Surrogate-model predictions for materials that may not exist

We ran ML-RPBE on the W8MoCd(131) surface (C2/m) and found that its RPBE ΔE_ads(*N) is -1.76 eV.
We ran ML-RPBE on the Ti29N31(201) surface (P4/mmm) and found that its RPBE ΔE_ads(*H) is -0.03 eV.